Estimates, from a fitted model

Columns: ML-estimated band gap [eV]; ML-estimated melting point [K]; ML-estimated volume per atom V₀ [Å³ per atom]; ML-estimated formation enthalpy [eV/atom]; ML-estimated room-temperature thermal conductivity [W/(m K)]
Ag2IrO3: 0.59 1244 13.0 -0.53 3.41
LaLiS2: 3.1 1717 22 -2.12 1.84
InAgMgAs2 [P3m1]: 0.59 1101 22 -0.34 1.40
Ge0.9Pt0.1O2: 3.6 1342 11.1 -1.80 10.1
Fe1.05Sb0.95O4 [P42/mnm, tetragonal]: 2.5 1702 10.9 -1.68 19.5
Zr0.76Sn0.24S3: 1.8 1258 22 -1.27 2.70
ZnIn2Te2.25S1.75: 1.8 1172 29 -0.61 1.70
Ca3V4Cd4Ga6O26: 3.1 1376 13.0 -2.33 1.96
Sr2TaYS6: 1.7 1765 23 -1.97 1.08
Te0.2Se0.8: 1.4 566 28 -0.01 1.23
Hf0.7Ti0.3O2: 3.6 2340 11.4 -3.63 3.57
TbAl3S4: 2.0 1471 21 -1.46 7.8
Al7I8O28: 4.4 937 13.9 -1.57 2.19
Ba6In2SiSe11: 2.3 1452 30 -1.70 0.57
Li0.94Ta0.06GaTe2 [I-42d, tetragonal]: 1.9 940 29 -0.68 3.48
Cu2ZnSnTe3Se: 0.80 999 27 -0.34 2.19
SRuO4: 2.1 950 11.9 -1.25 6.6
Sr2TiGeO6 [C2/m]: 3.2 1991 11.5 -3.04 4.97
Cd5AgB3O9: 2.9 1414 12.2 -1.78 2.27
LiSO2: 3.7 627 13.6 -1.73 2.99
Gd1.25Rh0.75Se3: 0.73 1598 22 -1.42 1.16
EuS0.85Se0.15: 1.7 2173 27 -2.43 2.50
Na5Ga3PtSe8: 1.8 931 25 -0.96 0.77
AgCBr5: 3.4 357 29 -0.16 0.454
K2ZrCu2Se4 [P42/mcm, tetragonal]: 2.0 1306 25 -1.13 0.99
CaMg0.83Zn1.17N2: 2.4 1609 12.8 -0.77 5.4
Cu0.56Ag0.44In5S8: 1.5 1269 23 -0.69 2.51
Zn0.55S0.6Ga0.45P0.4: 2.6 1574 20 -0.82 9.0
LuP0.96As0.04O4: 8.2 1963 11.6 -3.35 8.2
TaAg3Se4 [P-43m, cubic]: 2.3 1050 28 -0.45 1.04
BeCdGe2P4 [I-4, tetragonal]: 2.0 1264 19.7 -0.21 14.7
Gd1.9Bi0.1O3 [C2/m, monoclinic]: 4.9 2291 15.1 -3.65 2.34